Machine-learning estimates for known or invented materials (not first-principles results):

| formula | symmetry | method | imaginary dielectric function ε_2(633 nm) |
|---|---|---|---|
| LuScSi2Bi2Rh2 | F-43m | ML-r²SCAN | 20 |
| Pd4S3 | R-3m | ML-r²SCAN | 16 |
| Cr2ScSrO | P4/mmm, no. 123 | ML-r²SCAN | 14 |
| Mn2Co2Ni2InGa | P-4m2, no. 115 | ML-r²SCAN | 22 |
| SrYGa2 | P2/m, no. 10 | ML-r²SCAN | 17 |
| Y8Zn3Ni7AgPt14 | P4/mmm, no. 123 | ML-r²SCAN | 24 |
| SnNb5Se8 | C2/m | ML-r²SCAN | 14 |
| Y6Rh5In | Cmmm, no. 65 | ML-r²SCAN | 9 |
| BaSr2Ti | P4mm, no. 99 | ML-r²SCAN | 10 |
| YSc2Al3Tc2Ge | P-6m2, no. 187 | ML-r²SCAN | 21 |
| Pt6AgSn8 | P-6m2, no. 187 | ML-r²SCAN | 19 |
| La2Ni8As | Amm2, no. 38 | ML-r²SCAN | 22 |
| Sc3Ni2Zn3 | P-62m, no. 189 | ML-r²SCAN | 15 |
| LiMg3Pb2 | Pn-3m, no. 224 | ML-r²SCAN | 23 |
| CaYIr | P4/nmm, no. 129 | ML-r²SCAN | 15 |
| CaCuZnGa2 | I-4m2 | ML-r²SCAN | 11 |